Machine-learning estimates, not calculations

AlB$_{2}$(0001)/ZnTe(111)B stack | ML-predicted r²SCAN+rVV10 (remark: this method failed a lab check: work of separation) | work of separation 0.51 J/m²
Ta(110) on C-ended W2C(110) (ζ-Fe2N structure) | ML-predicted r²SCAN+rVV10 (remark: this method has passed no lab check, and failed one on pairs that react) | work of separation 4.69 J/m²